{"formula": "BeAl4As4S", "sg": "R3m", "xc": "ML-r2SCAN", "size of hydrostatic d [pC/N]": 0.34}
{"formula": "TaFeRuAl", "sg": "F-43m, #216", "xc": "ML-r2SCAN", "size of hydrostatic d [pC/N]": 0.00}